Approximate values: calculated results with some random noise added.

According to approximate r2SCAN+rVV10 with HSE06 band edges, the barrier height for electrons going from Li2ZrF6 to La2SiO5 for a lanthanum oxyorthosilicate (010) [P21/c]/lithium hexafluorozirconate (10-11) [P-31m] heterostructure equals about 1.64 eV.
Approximate DFT-r2SCAN puts the energy to transfer the dopant from the Si0.75Ge0.25 interior to the interface for interfacial O_i in Si0.75Ge0.25/Si(001) (incorporated dose: 1.69x10^14 at/cm2) (remark: the alloy is an ordered stand-in; a nearly equal site gives another shift) at about 0.05 eV.
Q: What is the approximate r2SCAN+rVV10 energy per unit area to separate the interface into unrelaxed slabs for molybdenum disulfide monolayer supported on rhodium(110)? A: about 2.26 J/m2.
Approximate DFT-r2SCAN predicts the E_a for diffusion for Mg migration by the vacancy mechanism in Pt (Fm-3m, fcc, on Pt's site, paired with a vacancy of Pt) to be 2.0 eV.
